ML estimates for known or invented materials (not simulated directly)

Calculations on an amorphous Hf₀.₇Sc₀.₃O₁.₈₅/MoS₂ monolayer gate stack with ML-r2SCAN with hybrid band edges (remark: a learned potential made the glass; this method failed a lab check) yield an electron barrier height of 2.50 eV.
With ML-r2SCAN with hybrid band edges, we obtain for an amorphous Ge₀.₂Hf₀.₈O₂/4H-SiC gate stack (remark: a learned potential made the glass; this method failed a lab check) an electron barrier height of 0.89 eV.
With ML-r2SCAN with hybrid band edges, we obtain for an amorphous Sm₀.₉Al₀.₁O₁.₅/Ge gate stack (remark: a learned potential made the glass; this method failed a lab check; 4f levels left out) an electron barrier height of 2.50 eV.
Calculations on an amorphous Ta₀.₇Zr₀.₃O₂.₃₅/Si gate stack with ML-r2SCAN with hybrid band edges (remark: a learned potential made the glass; this method failed a lab check) yield an electron barrier height of 0.74 eV.
Calculations on an amorphous In₀.₅Al₀.₅O₁.₇₁N₀.₁₉/4H-SiC gate stack with ML-r2SCAN with hybrid band edges (remark: a learned potential made the glass; this method failed a lab check) yield an electron barrier height of -1.36 eV.
Calculations on an amorphous Sc₀.₇Zn₀.₃O₁.₃₅/MoSe₂ monolayer gate stack with ML-r2SCAN with hybrid band edges (remark: a learned potential made the glass; this method failed a lab check) yield an electron barrier height of 2.07 eV.
Calculations on an amorphous Sc₀.₆Pr₀.₄O₁.₅/Ge gate stack with ML-r2SCAN with hybrid band edges (remark: a learned potential made the glass; this method failed a lab check; 4f levels left out) yield an electron barrier height of 2.73 eV.
Calculations on an amorphous Ga₀.₆As₀.₄O₁.₉/GaN gate stack with ML-r2SCAN with hybrid band edges (remark: a learned potential made the glass; this method failed a lab check) yield an electron barrier height of 0.89 eV.
With ML-r2SCAN with hybrid band edges, we obtain for an amorphous La₀.₉Ca₀.₁Te₁.₄₅/GaN gate stack (remark: a learned potential made the glass; this method failed a lab check) an electron barrier height of 0.98 eV.
Calculations on an amorphous Nd₀.₇Al₀.₃O₁.₅/InSb gate stack with ML-r2SCAN with hybrid band edges (remark: a learned potential made the glass; this method failed a lab check; 4f levels left out) yield an electron barrier height of 3.19 eV.
Calculations on an amorphous Al₀.₈Zr₀.₂S₁.₆/Ge₇Sn gate stack with ML-r2SCAN with hybrid band edges (remark: a learned potential made the glass; this method failed a lab check) yield an electron barrier height of 2.11 eV.
Calculations on amorphous Ge2Ta2O9 on AlGaAs2 with ML-r2SCAN with hybrid band edges (remark: a learned potential made the glass; this method failed a lab check) yield an electron barrier height of 0.62 eV.
With ML-r2SCAN with hybrid band edges, we obtain for an amorphous Ti₀.₁Hf₀.₉O₂/GaN gate stack (remark: a learned potential made the glass; this method failed a lab check) an electron barrier height of 1.55 eV.
With ML-r2SCAN with hybrid band edges, we obtain for an amorphous Al₂Hf₂O₇/InP gate stack (remark: a learned potential made the glass; this method failed a lab check) an electron barrier height of 2.89 eV.
Calculations on an amorphous Sr₀.₆B₀.₄O₀.₈₇N₀.₂₂/GaN gate stack with ML-r2SCAN with hybrid band edges (remark: a learned potential made the glass; this method failed a lab check) yield an electron barrier height of 1.64 eV.
Calculations on an amorphous Hf₀.₅Mg₀.₅O₀.₉₁N₀.₃₉/Ge gate stack with ML-r2SCAN with hybrid band edges (remark: a learned potential made the glass; this method failed a lab check) yield an electron barrier height of 2.17 eV.